# Predictions of a model fitted to DFT

[ML-r2SCAN] LaHgO2Cl [C2221]: conduction-band effective mass = 0.77 m_e
[ML-r2SCAN] BaPd2S4 [P21/m]: conduction-band effective mass = 0.77 m_e
[ML-r2SCAN] Ba4ErRu3O12 [Cm]: conduction-band effective mass = 9.1 m_e
[ML-r²SCAN+U] Rb4Cu2HgO4 [P21/c]: conduction-band effective mass = 1.53 m_e
[ML-r²SCAN+rVV10] USnS4 [C2/m]: conduction-band effective mass = 4.1 m_e
[ML-r²SCAN+U+rVV10] K2ZnBr2Cl2 [Cmce]: conduction-band effective mass = 0.44 m_e
[ML-r2SCAN] Ga2MoO5 [Pnnm]: conduction-band effective mass = 2.8 m_e
[ML-r2SCAN] CoZn2O3 [Imm2]: conduction-band effective mass = 0.242 m_e
[ML-r²SCAN+rVV10] C20H10Cl2P2O2 [P-1]: conduction-band effective mass = 4.5 m_e
[ML-r2SCAN] Rb4Na2Sn3Ge9O27 [P63/m]: conduction-band effective mass = 0.40 m_e
[ML-r²SCAN+U] Li2MnF5 [C2/c]: conduction-band effective mass = 17.3 m_e
[ML-r2SCAN] K2Sr3F8 [C2/m]: conduction-band effective mass = 0.58 m_e
[ML-r²SCAN+rVV10] Ba2CeCdS5 [Cmc21]: conduction-band effective mass = 36 m_e
[ML-r2SCAN] Ba2ZrSeO6 [Fm-3m]: conduction-band effective mass = 0.61 m_e
[ML-r2SCAN] PbHf6O13 [Cm]: conduction-band effective mass = 1.68 m_e
[ML-r2SCAN] barium aluminum tantalate [P21/c]: conduction-band effective mass = 1.15 m_e